a-Al0.54Ta0.41Nb0.05O1.96 | ML-r²SCAN with HSE06's shift (remark: a learned potential made the glass; this method failed a lab check) | estimated E_Tauc: 4.71 eV
amorphous Y42Mn39Hf19 oxide | ML-r²SCAN with HSE06's shift (remark: a learned potential made the glass; this method failed a lab check) | estimated E_Tauc: 3.87 eV
a-Ti0.36Bi0.25Te0.21Pb0.18O1.695 | ML-r²SCAN with HSE06's shift (remark: a learned potential made the glass; this method failed a lab check) | estimated E_Tauc: 3.57 eV
a-B0.8Mg0.2OxNy (N/(N+O) = 0.51) | ML-r²SCAN with HSE06's shift (remark: a learned potential made the glass; this method failed a lab check) | estimated E_Tauc: 5.02 eV
a-Hf0.52Al0.31B0.17O1.76 | ML-r²SCAN with HSE06's shift (remark: a learned potential made the glass; this method failed a lab check) | estimated E_Tauc: 5.73 eV
amorphous As4Se96 | ML-r²SCAN with HSE06's shift (remark: a learned potential made the glass; this method failed a lab check) | estimated E_Tauc: 1.48 eV
a-Al0.67Zr0.17Mg0.16O1.505 | ML-r²SCAN with HSE06's shift (remark: a learned potential made the glass; this method failed a lab check) | estimated E_Tauc: 5.61 eV
amorphous Si5Te71Se24 | ML-r²SCAN with HSE06's shift (remark: a learned potential made the glass; this method failed a lab check) | estimated E_Tauc: 0.63 eV
glassy Ta12.1Bi8.9Hf6.9Ti4.9O67.2 | ML-r²SCAN with HSE06's shift (remark: a learned potential made the glass; this method failed a lab check) | estimated E_Tauc: 4.10 eV
a-Si0.85Mg0.15OxNy (N/(N+O) = 0.1) | ML-r²SCAN with HSE06's shift (remark: a learned potential made the glass; this method failed a lab check) | estimated E_Tauc: 6.24 eV
a-Si0.71Te0.23Na0.06OxNy (N/(N+O) = 0.45) | ML-r²SCAN with HSE06's shift (remark: a learned potential made the glass; this method failed a lab check) | estimated E_Tauc: 3.44 eV
a-Ga0.4Y0.23Si0.22W0.15O1.835 | ML-r²SCAN with HSE06's shift (remark: a learned potential made the glass; this method failed a lab check) | estimated E_Tauc: 4.54 eV
a-Hf0.68B0.32O1.84 | ML-r²SCAN with HSE06's shift (remark: a learned potential made the glass; this method failed a lab check) | estimated E_Tauc: 5.70 eV
a-Si0.63Al0.27Zr0.1O1.865 | ML-r²SCAN with HSE06's shift (remark: a learned potential made the glass; this method failed a lab check) | estimated E_Tauc: 5.86 eV
a-As8Ge11Se51Te30 | ML-r²SCAN with HSE06's shift (remark: a learned potential made the glass; this method failed a lab check) | estimated E_Tauc: 1.09 eV
a-As11Te89 | ML-r²SCAN with HSE06's shift (remark: a learned potential made the glass; this method failed a lab check) | estimated E_Tauc: 0.51 eV
a-Ga0.47Si0.31W0.22O1.985 | ML-r²SCAN with HSE06's shift (remark: a learned potential made the glass; this method failed a lab check) | estimated E_Tauc: 4.51 eV
amorphous Hf68P32 oxide | ML-r²SCAN with HSE06's shift (remark: a learned potential made the glass; this method failed a lab check) | estimated E_Tauc: 5.89 eV
a-Ge0.78B0.22OxNy (N/(N+O) = 0.65) | ML-r²SCAN with HSE06's shift (remark: a learned potential made the glass; this method failed a lab check) | estimated E_Tauc: 3.33 eV
a-B0.54Al0.28Mg0.13Si0.05OxNy (N/(N+O) = 0.17) | ML-r²SCAN with HSE06's shift (remark: a learned potential made the glass; this method failed a lab check) | estimated E_Tauc: 5.75 eV
amorphous Hf40Al31La29 oxide | ML-r²SCAN with HSE06's shift (remark: a learned potential made the glass; this method failed a lab check) | estimated E_Tauc: 5.67 eV
amorphous Ta42Zr33Si25 oxide | ML-r²SCAN with HSE06's shift (remark: a learned potential made the glass; this method failed a lab check) | estimated E_Tauc: 4.98 eV
a-Ga11Ge16Sb26Te47 | ML-r²SCAN with HSE06's shift (remark: a learned potential made the glass; this method failed a lab check) | estimated E_Tauc: 0.52 eV
a-Hf0.38Al0.32Si0.3O1.84 | ML-r²SCAN with HSE06's shift (remark: a learned potential made the glass; this method failed a lab check) | estimated E_Tauc: 5.94 eV
a-Mo6Se94 | ML-r²SCAN with HSE06's shift (remark: a learned potential made the glass; this method failed a lab check) | estimated E_Tauc: 1.39 eV
a-Nb0.77Pb0.23O2.155 | ML-r²SCAN with HSE06's shift (remark: a learned potential made the glass; this method failed a lab check) | estimated E_Tauc: 3.97 eV
a-Ga4Ge14Se82 | ML-r²SCAN with HSE06's shift (remark: a learned potential made the glass; this method failed a lab check) | estimated E_Tauc: 1.60 eV
a-As6In41Se34Te19 | ML-r²SCAN with HSE06's shift (remark: a learned potential made the glass; this method failed a lab check) | estimated E_Tauc: 0.87 eV
a-Al0.52Si0.4P0.08O1.78 | ML-r²SCAN with HSE06's shift (remark: a learned potential made the glass; this method failed a lab check) | estimated E_Tauc: 6.41 eV
a-Ga35Se65 | ML-r²SCAN with HSE06's shift (remark: a learned potential made the glass; this method failed a lab check) | estimated E_Tauc: 1.68 eV
a-Ag21As9Se70 | ML-r²SCAN with HSE06's shift (remark: a learned potential made the glass; this method failed a lab check) | estimated E_Tauc: 0.81 eV
a-S4Sb23Se44Te29 | ML-r²SCAN with HSE06's shift (remark: a learned potential made the glass; this method failed a lab check) | estimated E_Tauc: 0.84 eV